ZrSnO4 [P2/c], V_Zr by ML-DFT-HSE06 (remark: further charges may be stable) → transition level ε(0/1+) measured down from the CBM 3.61 eV
SrMgB2O5 [P21/c], Ba on O's site by ML-DFT-HSE06 (remark: further charges may be stable) → transition level ε(0/1+) measured down from the CBM 2.02 eV
K6Si2O7 [P2_1/c], B_Si by ML-DFT-HSE06 (remark: further charges may be stable) → transition level ε(0/1+) measured down from the CBM 4.29 eV
AISe [I-42d], Th_Ag by ML-DFT-HSE06 (remark: further charges may be stable) → transition level ε(0/1+) measured down from the CBM 0.05 eV